Surrogate-model predictions

According to ML-predicted r2SCAN+rVV10, TaB(111) deposited on CdTe(110) (remark: this method failed a lab check: work of separation) has a work of interfacial separation of 1.3 J/m^2.
At the ML-predicted r2SCAN+rVV10 level, Mg(0001) deposited on RhTe(10-11) shows a work of interfacial separation of 1.95 J/m^2.